1. monoclinic Cs7KRbLi7Zr4Te16 [P2_1/m], at 300 K: ML-r2SCAN+rVV10 median lifetime (heat carriers) 8.1 ps